Machine-learning estimates, not calculations

[ML-predicted r²SCAN+rVV10] cerium(111) on top of scheelite-type strontium molybdate (001) (remark: this method failed a lab check: a work of adhesion's change between two substrates): work of separation = 1.53 J/m²
[ML-predicted r²SCAN+rVV10] Fm-3m Ag(110) on Pm-3m TiIr3(110): work of separation = 2.88 J/m²
[ML-predicted r²SCAN+rVV10] trichromium silicide (110) grown on iridium oxide (100): work of separation = 6.39 J/m²
[ML-predicted r²SCAN+rVV10] Zr5Si3(10-11) grown on BaCu2S2(001) (remark: this method failed a lab check: work of separation): work of separation = 3.28 J/m²
[ML-predicted r²SCAN+rVV10] P-3m1 Ta2C(01-11) on Pnnm FeSe2(101) (remark: this method failed a lab check: work of separation): work of separation = 2.35 J/m²
[ML-predicted r²SCAN+rVV10] Pbam Ti9Se2(100) on Fm-3m Ag(111): work of separation = 2.77 J/m²
[ML-predicted r²SCAN+rVV10] iron platinum (100) grown on copper niobium sulfide (110) (remark: this method failed a lab check: work of separation): work of separation = 2.18 J/m²
[ML-predicted r²SCAN+rVV10] zinc ferrite (111) grown on manganese phosphorus trisulfide (001): work of separation = 0.42 J/m²
[ML-predicted r²SCAN+rVV10] Im-3m Fe(111) on I4/mmm SrGa4(101): work of separation = 2.97 J/m²
[ML-predicted r²SCAN+rVV10] iron platinum (001) grown on silver pertechnetate (112) (remark: this method failed a lab check: work of separation): work of separation = 2.28 J/m²
[ML-predicted r²SCAN+rVV10] SiC2N4(110) grown on cubic hafnium oxide (111): work of separation = 0.44 J/m²
[ML-predicted r²SCAN+rVV10] Fm-3m Rh(111) on Pnma Pd3B(001): work of separation = 3.75 J/m²
[ML-predicted r²SCAN+rVV10] sodium chloride (100) grown on PbBi2S4(001): work of separation = 0.29 J/m²
[ML-predicted r²SCAN+rVV10] indium monoselenide (0001) (P63/mmc) grown on Th2N2Te(101): work of separation = 0.5 J/m²
[ML-predicted r²SCAN+rVV10] ScPt3(110) grown on scandium digermanide (021): work of separation = 3.75 J/m²
[ML-predicted r²SCAN+rVV10] zirconium monosulfide (001) grown on copper cadmium germanium selenide (001) (remark: this method failed a lab check: work of separation): work of separation = 0.44 J/m²
[ML-predicted r²SCAN+rVV10] titanium monosilicide (110) grown on potassium hydride (100) (remark: this method failed a lab check: work of separation): work of separation = 0.95 J/m²
[ML-predicted r²SCAN+rVV10] Ru2Si(100) grown on LaCd(110): work of separation = 3.64 J/m²
[ML-predicted r²SCAN+rVV10] titanium diboride (0001) grown on sodium fluoride (100) (remark: this method failed a lab check: work of separation): work of separation = 0.52 J/m²
[ML-predicted r²SCAN+rVV10] cadmium diphosphide (010) grown on ferroelectric orthorhombic hafnium oxide (100): work of separation = 0.66 J/m²
[ML-predicted r²SCAN+rVV10] Ni3Sn4(001) grown on LaMg2(100): work of separation = 2.11 J/m²
[ML-predicted r²SCAN+rVV10] sodium(110) on top of Nb-ended 211 MAX-type Nb2AlC(0001) (remark: this method has passed no lab check, and failed one on pairs that react): work of separation = 1.46 J/m²
[ML-predicted r²SCAN+rVV10] mercuric fluoride (110) grown on InGaN2(100) [wurtzite (11-20)]: work of separation = 1.77 J/m²
[ML-predicted r²SCAN+rVV10] scandium diboride (11-20) grown on LuRh2(110): work of separation = 4.46 J/m²
[ML-predicted r²SCAN+rVV10] indium(101) grown on phosphorus(010) (remark: this method failed a lab check: work of separation): work of separation = 0.54 J/m²
[ML-predicted r²SCAN+rVV10] hafnium carbide (100) grown on silver gallium telluride (101) (remark: this method failed a lab check: work of separation): work of separation = 0.78 J/m²
[ML-predicted r²SCAN+rVV10] hexagonal carbon(0001) grown on copper aluminum ditelluride (110) (remark: this method failed a lab check: work of separation): work of separation = 0.27 J/m²
[ML-predicted r²SCAN+rVV10] niobium carbide (100) grown on Hf3Ge2(100): work of separation = 2.9 J/m²
[ML-predicted r²SCAN+rVV10] Ba4Sb2O(101) grown on lead iodide (0001) [4H polytype]: work of separation = 0.27 J/m²
[ML-predicted r²SCAN+rVV10] copper(110) grown on lutetium nitride (100) (remark: this method failed a lab check: work of separation): work of separation = 1.66 J/m²
[ML-predicted r²SCAN+rVV10] xenon(111) grown on lithium triborate (100): work of separation = 0.2 J/m²
[ML-predicted r²SCAN+rVV10] P42/mnm CrO2(110) on Cmcm Zr3AlN(021): work of separation = 4.51 J/m²